Machine-learning estimates, not calculations

We ran surrogate HSE06 on a pair made of selenium at the oxygen position and an iron interstitial defect in monoclinic HfO2 and found that its binding energy E_b (Se_{O}^{×} + Fe_{i}^{••} ⇌ (Se_{O}–Fe_{i})^{••}, energy released on pairing) is 0.63 eV.
When a pair made of magnesium on a lattice site and nitrogen on a lattice site in alpha-Ge is calculated with ML-HSE06, the binding energy E_b (neutral pair from neutral constituents, energy released on pairing) is 2.19 eV.
When a pair made of calcium at the indium position and oxygen on the indium site in bixbyite In2O3 in Ia-3 is calculated with ML-HSE06, the binding energy E_b (Fermi level in the middle of the gap, energy released on pairing) is 1.12 eV.
When a pair made of phosphorus at the carbon position and an iron interstitial defect in 4H-SiC in P63mc is calculated with ML-HSE06, the binding energy E_b (P_{C}^{•} + Fe_{i}^{×} ⇌ (P_{C}–Fe_{i})^{•}, energy released on pairing) is 0.13 eV.
We ran ML-HSE06 on Ag on Zn's site next to N on S's site in zinc-blende ZnS in F-43m and found that its binding energy E_b (neutral pair from neutral constituents, energy released on pairing) is 0.8 eV.
We ran ML-HSE06 on W on Zr's site next to interstitial H in monoclinic ZrO2 in P21/c and found that its binding energy E_b (Fermi level at the conduction band minimum, energy released on pairing) is 0.11 eV.
When La on Al's site next to interstitial Cl in α-Al2O3 in R-3c is calculated with ML-HSE06, the binding energy E_b (neutral pair from neutral constituents, energy released on pairing) is 0.6 eV.
We ran estimated HSE06 on a pair made of manganese at the tin position and a nitrogen interstitial defect in alpha-SnO in P4/nmm and found that its binding energy E_b (Fermi level at the valence band maximum, energy released on pairing) is 0.4 eV.
When a pair made of copper at the zinc position and titanium at the zinc position in wurtzite ZnO is calculated with ML-predicted HSE06, the binding energy E_b (Cu_{Zn}^{×} + Ti_{Zn}^{••} ⇌ (Cu_{Zn}–Ti_{Zn})^{••}, energy released on pairing) is 0.16 eV.
When a pair made of fluorine at the arsenic position and strontium at the aluminum position in zinc-blende AlAs is calculated with ML-HSE06, the binding energy E_b (neutral pair from neutral constituents, energy released on pairing) is 2.48 eV.
When K on Hf's site next to Sb on Zr's site in HfZrO4 in Pc (an ordered alloy) is calculated with ML-HSE06, the binding energy E_b (K_{Hf}′′′ + Sb_{Zr}^{•} ⇌ (K_{Hf}–Sb_{Zr})′′, energy released on pairing) is 0.8 eV.
We ran surrogate HSE06 on a pair made of a vacancy on the gallium sublattice and a fluorine interstitial defect in zinc-blende GaP and found that its binding energy E_b (neutral pair from neutral constituents, energy released on pairing) is 2.03 eV.
When Nb on Ga's site next to interstitial Na in beta-Ga2O3 in C2/m is calculated with ML-HSE06, the binding energy E_b (neutral pair from neutral constituents, energy released on pairing) is 0.09 eV.
When Ba on Ga's site next to a vacancy of As in CuAu-I ordered InGaAs2 in P-4m2 (an ordered alloy) is calculated with ML-predicted HSE06, the binding energy E_b (neutral pair from neutral constituents, energy released on pairing) is 1.65 eV.
We ran surrogate HSE06 on a nitrogen divacancy in w-AlN and found that its binding energy E_b (V_{N}′ + V_{N}′ ⇌ (V_{N}–V_{N})′′, energy released on pairing) is 0.97 eV.
We ran ML-predicted HSE06 on a pair made of hafnium at the silicon position and yttrium at the silicon position in beta-Si3N4 in P63/m and found that its binding energy E_b (neutral pair from neutral constituents, energy released on pairing) is 0.24 eV.